Estimated by a model fitted to DFT

Formula & Theory & Remark & Work of separation W_sep [J m⁻²] \\
\hline
Ti₂AlC(0001)/V₃Sn(111) junction & ML-r²SCAN+rVV10 & - & 4 \\
F-43m BP(110) on P-3m1 MgCl2(0001) & ML-r²SCAN+rVV10 & - & 0.2 \\
SrMg(111)/Bi₂Te₃(0001) junction & ML-r²SCAN+rVV10 & this method failed a lab check: work of separation & 1.7 \\
Hf₃AlN(021)/Ac(110) junction & ML-r²SCAN+rVV10 & - & 2.1 \\
LaRh₂(100)/LaZn(110) junction & ML-r²SCAN+rVV10 & - & 2.8 \\
CrB₄(100)/Sr(0001) junction & ML-r²SCAN+rVV10 & - & 2.6 \\
CoSn₂(101)/MoP(10-11) junction & ML-r²SCAN+rVV10 & - & 2.7 \\
Rb₂Se(111)/YOF(0001) junction & ML-r²SCAN+rVV10 & - & 0.2 \\
Cu₃Sn(001)/cubic GaN(100) junction & ML-r²SCAN+rVV10 & this method failed a lab check: work of separation & 2.6 \\
NbAu₂(10-10)/AlTaO₄(010) junction & ML-r²SCAN+rVV10 & this method failed a lab check: work of separation & 2.5 \\
LuPd(110)/Ag₂BaSnS₄(001) junction & ML-r²SCAN+rVV10 & this method failed a lab check: work of separation & 1.9 \\
VN(100)/Sc₃InN(100) junction & ML-r²SCAN+rVV10 & - & 2.6 \\
P63mc MoN(10-11) on Pm-3m ZrRh3(110) & ML-r²SCAN+rVV10 & - & 3.8 \\
Pt₃Si(10-1)/tetragonal BaTiO₃(110) junction & ML-r²SCAN+rVV10 & this method failed a lab check: work of separation & 1.5 \\
Fm-3m Au(100) on Cmce LaOS(111) & ML-r²SCAN+rVV10 & this method failed a lab check: work of separation & 0.9 \\
hexagonal NbN(10-10)/NdB₆(111) junction & ML-r²SCAN+rVV10 & - & 1.8 \\